Machine-learning estimates for materials that may not exist (not simulated directly):

At the ML-DFT (r2SCAN) level, Pd2As on GaP(001) shows an interfacial energy γ of 0.6 J m⁻².